Estimates, from a fitted model

Columns: ML-estimated Young's modulus [GPa]; ML-estimated Hill shear modulus [gigapascals]; ML-estimated average atomic volume [Å³]
Zr0.8Sc0.2Al2 is 195 80 17.72
CrPdO4 [P42/mnm] is 50 20 13.67
Ta7Co6 is 270 100 14.27
Co0.952Cu0.048 is 206 78 11.15
Al0.9Zn0.1 is 92 34 16.74
Y2InNi9 is 171 62 14.09
Na2SrO2 is 104 43 15.19
Zr1.18Ti0.82O4 is 231 90 11.24
rhombohedral Ca2Pd3S8 [R-3m] is 53 20 20.5
InAu is 62 21 21.0
In0.03Al0.97H10C2N is 14.5 5.7 9.88
Zr3Si0.4Ge0.6C2 is 282 120 15.00
Ta0.33Cr0.45Al0.132Si0.088 is 288 120 14.29
AgCdInSe3 is 38.6 14 27.6
Ti0.56Nb0.44C is 503 210 10.66
NdAl12N4 is 155 63 14.73
Sc3Ti2 is 82 32 21.7
Cs2Ca2Ge2S7 is 35.4 14 28.2
Mn3.51Ge0.49N0.95 is 192 76 11.56
Ti5Te8Ir3S is 74 29 22.5
La0.96Eu0.04Al6.2 is 107 43 20.2
Ta1.3Mn1.7 is 254 100 13.96
TmTa4B5 is 446 190 11.85
cubic Ta3Ag [Pm-3n] is 200 73 17.76